Machine-learning estimates, not calculations

| Crystal | Space group | Case | Theory | Result |
|---|---|---|---|---|
| monoclinic ZrO2 | - | complex of Ti substituting for Zr and Li on the Zr sublattice at nearest-neighbour separation | surrogate HSE06 | reaction energy gain for Li_Zr(-3) + Ti_Zr(-1) → Li_Zr–Ti_Zr(-4) -0.4 eV |
| α-Al2O3 | - | Co interstitial paired with interstitial H | estimated HSE06 | binding energy (positive if they attract) (Co_i(0) + H_i(-1) → Co_i–H_i(-1)) 0.7 eV |
| cubic InP | F-43m | nearest-neighbour configuration of a vacant P site and one Fe atom in place of a host In atom | estimated HSE06 | pair binding energy for a Fermi level at the valence band's top 0.56 eV |
| hexagonal La2O3 | - | Na substituting for La next to B on the La sublattice | ML-HSE06 | fixed-charge binding energy (q = -4) -0.16 eV |